Rough figures, taken from calculations and perturbed at random

## α-beryllium oxide, Li_Be center
approximate HSE06 hybrid DFT results
transition level above valence band (+1/0): -0.02 eV

## 4H-silicon carbide, Ti_Si-Si_C
approximate HSE06 hybrid DFT results
transition level above valence band (0/-1): 2.87 eV

## alpha-quartz silica (P3_221, no. 154), Ge_Si-B_Si
approximate HSE06 hybrid DFT results
transition level above valence band (+1/0): -0.04 eV

## monoclinic ZrO2 (P21/c), Ta on Zr's site next to a vacancy of O
approximate HSE06 hybrid DFT results
transition level above valence band (0/-1): 4.68 eV

## rhombohedral lanthanum aluminate (R-3c, no. 167), V_O-Mg_Al
approximate HSE06 hybrid DFT results
transition level above valence band (+1/0): 3.75 eV

## alpha-Al2O3 (R-3c), Ca on Al's site next to La on Al's site
approximate HSE06 hybrid DFT results
remark: the host may rearrange around Ca_Al–La_Al(+1)
transition level above valence band (+1/0): 0.51 eV

## zircon-type hafnium silicate, Si_Hf-Al_Si
approximate HSE06 hybrid DFT results
remark: Al_Si–Si_Hf(+1) can rearrange into a lower defect; Al_Si–Si_Hf can rearrange into a lower defect; the host may rearrange around Al_Si–Si_Hf(+1); the host may rearrange around Al_Si–Si_Hf(+2)
transition level above valence band (+2/+1): -0.17 eV

## aluminum nitride (AlN), Si_Al-O_N
approximate HSE06 hybrid DFT results
transition level above valence band (0/-1): 5.48 eV

## monoclinic gallium oxide, Fe_Ga center
approximate HSE06 hybrid DFT results
transition level above valence band (0/-1): 4.05 eV

## rutile tin dioxide, Sb_Sn-In_Sn
approximate HSE06 hybrid DFT results
transition level above valence band (+1/0): 0.53 eV

## zinc-blende AlAs (F-43m), C on As's site next to a vacancy of As
approximate HSE06 hybrid DFT results
transition level above valence band (0/-2): 1.69 eV

## bixbyite indium oxide, N_O-F_O
approximate HSE06 hybrid DFT results
transition level above valence band (+4/+3): 0.72 eV

## polar orthorhombic hafnium oxide (Pca2_1, no. 29), Sr_Hf-N_O
approximate HSE06 hybrid DFT results
transition level above valence band (+2/+1): 1.84 eV

## rutile titanium dioxide, V_O-Ga_Ti
approximate HSE06 hybrid DFT results
remark: sensitive to the host's soft mode
transition level above valence band (+1/0): 3.06 eV

## ordered Hf0.5Zr0.5O2 (Pc, no. 7), V_Zr-V_O, ordered mixed crystal
approximate HSE06 hybrid DFT results
remark: the host may rearrange around v_O–v_Zr(0)
transition level above valence band (0/-2): 1.31 eV

## cubic Y2O3 (Ia-3), F on O's site next to interstitial O
approximate HSE06 hybrid DFT results
remark: the host may rearrange around F_O–O_i(+1); F_O–O_i(-1) has rearranged away from the named sites
transition level above valence band (+1/-1): 1.01 eV

## ceria (CeO2), V_O center
approximate HSE06 hybrid DFT results
remark: a lower state of v_O(+1) may be missing
transition level above valence band (+2/+1): 2.78 eV